Estimates, from a fitted model

For each compound: ML-estimated longitudinal sound velocity [km/s]; ML-estimated mean atomic volume [Å³]; ML-estimated Debye temperature θ_D [K]
Cs2B4O7: 4.33 14.57 295
cubic Na0.48K0.52Cl [Fm-3m]: 4.23 26.6 266
Mn3Si1.9S0.1Te6: 2.99 27.7 159
LuNi0.58Co0.42Sb: 4.33 20.0 285
Ti3Be2C4: 10.4 9.31 910
Ca3Cr2(GeS4)3: 5.0 21.8 321
BeMnSi2As4: 5.2 20.1 332
Fe3Se: 4.50 13.61 278
ScGe5: 4.94 18.75 354
Ga2Fe3Ge2S10: 4.58 20.1 295
cubic Mn23Ir6 [Fm-3m]: 4.99 13.39 383
Cr0.96Ge0.04 [Im-3m]: 6.5 11.92 608
NdTi2O: 5.3 16.74 324
V2CoPt: 5.5 13.15 387
Ho3Al5O12: 7.5 10.75 638
Rb2AgF3: 3.30 20.8 204
SrMn2Bi2: 3.13 29.5 185
Mg2TaP12: 6.2 18.38 453
Eu4Cu2SiGe2: 3.64 24.4 232
Ge0.99Sn0.01Bi4Te7: 2.84 32.2 154
In0.6Al0.4N: 6.8 13.14 510
Be2Co12P7: 6.9 10.72 509